Neural-network predictions for possibly hypothetical materials (not first-principles results).

formula & symmetry & system & theory & surface energy σ [J m-2] \\
\hline
La$_3$Mg$_4$Mn$_2$Ni$_4$Bi$_2$(1 0 3) surface & P$\bar{4}$m2 & - & ML-DFT-r2SCAN & 0.96 \\
RbTi$_3$N$_4$(10$\bar{1}$1) surface & R$\bar{3}$m & - & ML-DFT-r2SCAN & 0.79 \\
(SF3)(BF4) & Cc & (13-3) surface & ML-r2SCAN+rVV10 & 0.13 \\
Ti3CrCo2 & Cmmm & (100) surface & ML-r2SCAN+rVV10 & 2.52 \\